Throughout this document, values are a machine-learned model's estimates of what the named functional would produce, not calculations or measurements. Some random noise has been added.

Density functional theory with surrogate HSE puts the pair binding energy (isolated defects minus complex) for neutral defects for a Cr_Ge-Zr_Ge pair in germanium (Ge) at 1.92 eV.
The work of separation (relaxed, with the impurity staying on whichever surface gives the lower energy) that surrogate r²SCAN+rVV10 assigns to the Be (0001)/MoB₂ (101̄4) interface with O impurities at 8.6e14 cm⁻² (remark: this method has passed no lab check, and failed one on pairs that react) is 1.2 J/m^2.
Based on surrogate HSE, the binding energy (positive if they attract) (between neutral defects) for H on C's site next to Nb on Si's site in 4H-SiC (P63mc) is estimated at 3.96 eV.
Modelling the H-Zn pair (H(Si)–Zn(i)) in silicon with surrogate HSE, one finds that the binding energy (positive if they attract) (between neutral defects) is about 4.0 eV.
In this work, the interfacial segregation energy (energy at the preferred interface site, taking the semiconductor interior as zero) for an extra F atom between lattice sites at the interface between Gd₃Si₅ (AlB2 type with ordered vacancies) and Si (110) (remark: an idealized interface) at the surrogate r²SCAN level is about -2.88 eV.
Using surrogate HSE, we find that the binding energy of the complex (isolated defects minus complex) for neutral defects for Mg on Al's site next to interstitial Ag in α-Al2O3 (R-3c) is 7.11 eV.
The surrogate r²SCAN data give the bulk-to-interface transfer energy (dopant energy at the best interface site minus that in the semiconductor) for the Zr interstitial at the interface of Yb on SiGe (110) (remark: an idealized interface) as -0.7 eV.
If you need the interfacial work of separation (both surfaces relaxed, impurity retained by the one that binds it more strongly) for Ru (0001) in contact with corundum-structured In₂O₃ (0001) across an interface containing 1.3e15 Cl atoms per square centimetre (remark: not checked against measurements), surrogate r²SCAN gives about 0.01 J/m^2.
Result for a B–Ni defect pair (Bᵢ–Niᵢ) in cubic scandium sesquioxide, surrogate HSE level, binding energy (positive if they attract) (between neutral defects): about 1.4 eV.
